These calculated values have been blurred a little, so none is exact.

For a film of Ag(111) on ZnTiO3(10−14), approximate r²SCAN+rVV10 with HSE06 band edges gives the n-SBH as 1.20 eV.
We consider a film of V2AlC on AlN(000-1) (remark: this method failed its lab check), for which the approximate r²SCAN with HSE06 band edges p-SBH is about 3.86 eV.
For vanadium migration by the interstitial mechanism in ZnO (P63mc, wurtzite, charge +2, unpaired electrons: 3) (remark: In r2SCAN a form with the displaced host atom further from the guest, or the host further rearranged, lies up to 0.2 eV below the lowest compact form; At the lowest form or the saddle a carrier is only weakly bound, and spreads over much of the supercell), the upper limit of the migration energy for three-dimensional diffusion expected from approximate DFT (r2SCAN) is 1.13 eV.
Our approximate r²SCAN with HSE06 band edges estimate of the n-SBH for SnP3 on GaN(0001) (remark: this method failed its lab check) is 0.93 eV.
This section concerns the complex formed by Hf at the Si position and O at the N position (Hf_Si–O_N) in beta-silicon nitride (No. 176) (remark: the host may rearrange around O_N(0)), whose pair binding energy (neutral defects, > 0 is attractive) in approximate hybrid DFT (HSE06) is 0.76 eV.
As for substitutional C on the Ge site at the GaAs/Ge(110) interface (at a coverage of 0.73 × 10¹⁴ atoms cm⁻²), the shift in band alignment of GaAs with respect to germanium with approximate DFT (r2SCAN) comes out at 0.02 eV.
Going by approximate DFT (r2SCAN), the segregation energy at the most favourable site for rhenium in molybdenum at 600 K should be -0.7 eV.
In approximate DFT (r2SCAN), the dopant–vacancy binding energy (positive for a bound pair) associated with the Sn–vacancy pair moving on the Mo sublattice in bcc molybdenum is 0.68 eV.
